Machine-learning estimates, not calculations

Task: estimate the ML-r2SCAN result for carbon migration by the interstitial mechanism in Y3Al5O12 (Ia-3d) (garnet, charge -2).
Answer: migration energy 1.53 eV

Q: What does ML-HSE06 give for interstitial Ga diffusion in ZrO2 (P21/c) (monoclinic, charge -1)?
A: The long-range migration barrier is 2.01 eV.

Q: What does estimated HSE06 give for Ta migration by the vacancy mechanism in SiC (F-43m) (3C, on Si's site, paired with a vacancy of Si, charge +1)?
A: The activation energy for migration is 6.08 eV.

Task: estimate the ML-HSE06 result for Pd on interstitial sites in charge state 0 in wurtzite BeO.
Answer: migration barrier 0.66 eV

Task: estimate the ML-r2SCAN result for the As_C-V_C pair [0] in C (diamond-cubic).
Answer: kinetic barrier to long-range diffusion 7.82 eV

Task: estimate the estimated r2SCAN result for the Nb interstitial in charge state +5 in La2O3 (P-3m1) (hexagonal).
Answer: rate-limiting migration barrier 1.66 eV

Q: What does surrogate r2SCAN give for the interstitial Fe atom carrying total charge 0 in Al2O3 (R-3c) (corundum)?
A: The long-range migration barrier is 2 eV.

Task: estimate the ML-DFT-HSE06 result for vanadium migration by the interstitial mechanism in GaSb (F-43m) (zinc-blende, charge +2).
Answer: migration barrier 1.28 eV

Q: What does ML-r2SCAN give for I substituting F and migrating via a F vacancy [-1] in YF3 (orthorhombic)?
A: The long-range migration barrier is 2.41 eV.

Task: estimate the estimated r2SCAN result for the 0 state of Ti_Si–V_Si pair in silicon.
Answer: rate-limiting migration barrier 1.78 eV

Q: What does ML-estimated r2SCAN give for P(i), q = -1 in anatase TiO2?
A: The migration barrier is 1.48 eV.

Q: What does ML-estimated HSE06 give for Ge in interstitial configuration with charge +2 in zinc-blende ZnTe?
A: The hopping barrier for long-range diffusion is 0.96 eV.

Task: estimate the ML-estimated r2SCAN result for nitrogen migration by the interstitial mechanism in SnO2 (P42/mnm) (rutile, charge -1).
Answer: hopping barrier for long-range diffusion 1.43 eV

Task: estimate the ML-estimated r2SCAN result for Fe on interstitial sites with charge +3 in monoclinic HfO2.
Answer: long-range migration barrier 3.25 eV

Q: What does estimated r2SCAN give for the Se_N-V_N pair [+2] in GaN (wurtzite)?
A: The long-range migration barrier is 4.2 eV.

Task: estimate the ML-estimated r2SCAN result for Se_O + V_O complex in the +2 charge state in wurtzite ZnO.
Answer: migration barrier 1.81 eV

Q: What does ML-r2SCAN give for the N interstitial carrying total charge -1 in Ga2O3 (β-phase)?
A: The energy barrier for diffusion (excluding formation) is 1.26 eV.

Task: estimate the ML-estimated HSE06 result for the +2 state of the interstitial Se atom in MgO (Fm-3m) (rock-salt).
Answer: rate-limiting migration barrier 1.33 eV

Task: estimate the ML-r2SCAN result for interstitial B in charge state +1 in cuprite Cu2O.
Answer: migration barrier 0.94 eV

Task: estimate the ML-predicted r2SCAN result for Be(Ni) diffusing via V(Ni) in fcc Ni.
Answer: diffusion barrier 1.02 eV

Q: What does estimated r2SCAN give for interstitial Pd carrying total charge 0 in In2O3 (bixbyite)?
A: The diffusion barrier is 0.75 eV.

Task: estimate the ML-predicted HSE06 result for vanadium migration by the interstitial mechanism in SiGe (F-43m) (ordered zinc-blende, charge +3).
Answer: migration barrier 1.49 eV

Task: estimate the ML-predicted HSE06 result for Co atom at an interstitial site in charge state +3 in SnO (P4/nmm) (tetragonal).
Answer: kinetic barrier to long-range diffusion 1.05 eV

Task: estimate the ML-r2SCAN result for Fe on interstitial sites [+1] in LaAlO3 (rhombohedral).
Answer: activation energy for migration 1.76 eV